# Values estimated by a neural network for known or invented materials (not simulated directly)

β-Al0.75In0.5Ga0.75O3/β-Al1.5In0.25Ga0.25O3 heterostructure, pseudomorphic on β-Al1.25Ga0.75O3(010); an ML model of a dielectric-dependent hybrid+SOC (remark: this method failed a lab check); VBO (β-Al0.75In0.5Ga0.75O3 − β-Al1.5In0.25Ga0.25O3) 0.3 eV
trigonal LuEr2N3 (space group P-3m1), T = 300 K; ML-r2SCAN meta-GGA; κ_L (isotopically pure) 16 W/(m·K)
orthorhombic SrLaLiS2Se (space group Cmcm); ML-HSE06 hybrid DFT; ion-clamped dielectric constant 5.0
amorphous Ge5Si22Se73 (at.%); ML-r2SCAN meta-GGA (remark: a learned potential made the glass); zero-frequency dielectric constant 6.2
orthorhombic ZrGe2(010) on top of fluorite CaF2(111), lattice match 2; ML-r2SCAN+rVV10 with HSE06 band edges (remark: this method failed a lab check); electron barrier height 2.2 eV
rock-salt TbAs(100) on top of trigonal MgAl2C2(10-11), lattice match 3; ML-r2SCAN+rVV10 with HSE06 band edges (remark: this method failed a lab check; 4f levels left out); electron barrier height 1.9 eV
Fe64W3B33 glass (at.%); ML-r2SCAN meta-GGA (remark: a learned potential made the glass); mass density 7.7 g cm⁻³
amorphous Sb11As8Al6S75; ML-r2SCAN+D3 (remark: a learned potential made the glass); energy of formation -0.2 eV per atom
monoclinic La5MgIn6Ru (space group Cc); ML-r2SCAN meta-GGA; E_f -0.6 eV per atom
hexagonal Na2Be3Nb2HgTe8 (space group P6_3mc), (10-10) facet; ML-r2SCAN+rVV10; surface energy γ 0.5 J/m^2
Os(0001) contact to single-layer SnO; ML-r2SCAN+rVV10; work per unit area to rigidly separate the interface 2.0 J/m^2
orthorhombic Rb16Co7NiSe16 (space group C222_1); ML-r2SCAN meta-GGA; E_f -1.0 eV per atom